Machine-learning estimates, not calculations

Calculations on the (Al_Hf–Naᵢ) defect complex in hafnium oxide (HfO₂) (Pca2₁, orthorhombic) with surrogate HSE (remark: shallow levels aren't counted) yield a transition level above valence band (0/-1) of 5.89 eV.